Estimated by a model fitted to DFT

film of Ti2GaC(0001) on YbIn(100) / ML-estimated r2SCAN+rVV10 / work of separation: 3.4 J/m²
film of NiSi2(110) on Si(110) / ML-estimated r2SCAN+rVV10 (remark: this method failed a lab check: work of separation) / work of separation: 2.5 J/m²
film of CoGe(110) on Cr2AlC(0001) / ML-estimated r2SCAN+rVV10 / work of separation: 4.6 J/m²
film of NdCd(111) on Ac2O3(0001) / ML-estimated r2SCAN+rVV10 (remark: this method failed a lab check: work of separation) / work of separation: 1.3 J/m²
film of Ti3InN(100) on TaON(111) / ML-estimated r2SCAN+rVV10 (remark: this method failed a lab check: work of separation) / work of separation: 3 J/m²
film of ThN(100) on TaAs2(20-1) / ML-estimated r2SCAN+rVV10 / work of separation: 2.4 J/m²
film of PbSe(100) on Cu2ZnSiS4(010) / ML-estimated r2SCAN+rVV10 / work of separation: 0.4 J/m²
film of Ir(111) on ScSe(100) / ML-estimated r2SCAN+rVV10 / work of separation: 2.9 J/m²
film of BiTi8O7(010) on Tm(0001) / ML-estimated r2SCAN+rVV10 / work of separation: 2.8 J/m²
film of VN(100) on AgScO2(11-20) / ML-estimated r2SCAN+rVV10 (remark: this method failed a lab check: work of separation) / work of separation: 1.2 J/m²
film of La2Zr2O7(110) on UO2F2(0001) / ML-estimated r2SCAN+rVV10 / work of separation: 0.4 J/m²
film of Ga(001) on MoSi2(001) / ML-estimated r2SCAN+rVV10 / work of separation: 1.8 J/m²
film of Pd(110) on Os(10-11) / ML-estimated r2SCAN+rVV10 / work of separation: 4.7 J/m²
film of cubic TaN(100) on MoP2(010) / ML-estimated r2SCAN+rVV10 / work of separation: 1.9 J/m²
film of RbO(001) on Ba3In2O6(001) / ML-estimated r2SCAN+rVV10 / work of separation: 0.3 J/m²
film of Ti3AlC(100) on SrTl(100) / ML-estimated r2SCAN+rVV10 / work of separation: 2.2 J/m²
film of HgF2(111) on Sr4P2O(110) / ML-estimated r2SCAN+rVV10 / work of separation: 2.3 J/m²
P63/mmc Li3As(10-11) on P4/nmm AcOBr(001) / ML-estimated r2SCAN+rVV10 / work of separation: 0.3 J/m²
Cu(111) on SrMoO4(001) (scheelite structure) / ML-estimated r2SCAN+rVV10 (remark: this method failed a lab check: a work of adhesion's change between two substrates) / work of separation: 0.6 J/m²
Ce(111)–fluorite-type SrF2(110) interface / ML-estimated r2SCAN+rVV10 (remark: this method failed a lab check: a work of adhesion's change between two substrates) / work of separation: 0.8 J/m²
film of VB(001) on RuSb2(010) / ML-estimated r2SCAN+rVV10 (remark: this method failed a lab check: work of separation) / work of separation: 2.7 J/m²
film of ZrSiSe(001) on Y3TaO7(100) / ML-estimated r2SCAN+rVV10 (remark: this method failed a lab check: work of separation) / work of separation: 0.4 J/m²
film of NiSb2(010) on NiSi(011) / ML-estimated r2SCAN+rVV10 / work of separation: 2.1 J/m²
I4/mmm RbAgO(110) on R-3m RbLaSe2(11-20) / ML-estimated r2SCAN+rVV10 / work of separation: 0.5 J/m²
film of Hf2S(0001) on Hf2Si(211) / ML-estimated r2SCAN+rVV10 / work of separation: 3.7 J/m²
film of Cr3C2(100) on AlP(110) / ML-estimated r2SCAN+rVV10 (remark: this method failed a lab check: work of separation) / work of separation: 2.7 J/m²
film of YMg(100) on HoTl(110) / ML-estimated r2SCAN+rVV10 / work of separation: 2.1 J/m²
film of YZn(110) on Hf3Si2(100) / ML-estimated r2SCAN+rVV10 / work of separation: 2.7 J/m²
film of Cu2GeTe3(101) on CuAu(101) / ML-estimated r2SCAN+rVV10 / work of separation: 1.4 J/m²
P63/mmc MnBi(10-10) on Pm-3m NdHg(110) / ML-estimated r2SCAN+rVV10 / work of separation: 1.4 J/m²
film of LaCuOSe(101) on BaBr2(001) / ML-estimated r2SCAN+rVV10 / work of separation: 0.6 J/m²
film of Mg(0001) on KLaO2(0001) / ML-estimated r2SCAN+rVV10 (remark: this method failed a lab check: work of separation) / work of separation: 0.2 J/m²